Q: What does ML-r²SCAN+rVV10 with HSE06 band edges give for a film of hexagonal magnesium(0001) on orthorhombic gadolinium scandate (001) (remark: this method failed a lab check; 4f levels left out)?
A: The E$_{c}$ − E$_{F}$ at the interface is 2.16 eV.

Q: What does ML-r²SCAN+rVV10 give for ML zirconium disulfide contacted by niobium disulfide?
A: The unrelaxed W$_{sep}$ is 0.26 J m-2.

Q: What does ML-r2SCAN give for the (101) surface of Ti9Pt11 (space group I4/m)?
A: The vacuum work function is 4.13 eV.

Q: What does ML-r2SCAN give for monoclinic intermetallic Zr$_{5}$Rh$_{6}$Zn (space group P2$_{1}$/c)?
A: The plasma frequency ω$_{p}$ is 2.97 eV.

Task: estimate the ML-r²SCAN, without spin-orbit coupling, over all directions result for orthorhombic ScGa$_{3}$O$_{6}$ (scandium gallium oxide) (space group Pna2$_{1}$).
Answer: electron effective mass m* 0.36 m₀

Task: estimate the ML-r2SCAN result for a-Cr$_{44}$B$_{43}$Si$_{13}$ (remark: a learned potential made the glass; the modulus is about 15% above a fully relaxed glass's).
Answer: modulus of elasticity in tension 234 GPa

Task: estimate the ML-GW (G₀W₀@r²SCAN) result for NaHF2 (space group R-3m).
Answer: predicted band gap 11.26 eV

Q: What does ML-r2SCAN give for a (001)-oriented surface of monoclinic HfTiO$_{4}$ (hafnium titanium oxide) (space group P2$_{1}$/m)?
A: The surface energy γ is 1.06 J m-2.

Task: estimate the ML-r2SCAN result for Mg3TiIr2 (space group Fd-3m).
Answer: bulk modulus K 123 GPa

Q: What does ML-r²SCAN+D3 give for amorphous Ga13Sb12Se75 (remark: a learned potential made the glass)?
A: The formation energy is -0.18 eV per atom.

Task: estimate the ML-RPBE result for the (100) surface of HoP (space group Fm-3m).
Answer: energy of adsorption of OH (GGA-RPBE) 0.06 eV

Task: estimate the ML-r²SCAN0 result for monoclinic Hf$_{2}$ZrO$_{6}$ (hafnium zirconium oxide) (space group P2$_{1}$/c).
Answer: static dielectric constant κ 17.8

Task: estimate the ML-r2SCAN result for YAs on AlSb(110).
Answer: interfacial energy γ 0.67 J m-2

Task: estimate the ML-r²SCAN+rVV10 with HSE06 band edges result for iron(110) deposited on lanthanum oxyorthosilicate (−101).
Answer: E$_{c}$ − E$_{F}$ at the interface 2.41 eV

Task: estimate the ML-r²SCAN+rVV10 with HSE06 band edges result for Fm-3m PtSn2(111) on I41/a SrZnF4(001) (remark: this method failed a lab check).
Answer: E$_{c}$ − E$_{F}$ at the interface 1.61 eV

Q: What does ML-r2SCAN give for indium in nickel at 500 K?
A: The Gibbs energy of GB segregation is -0.74 eV.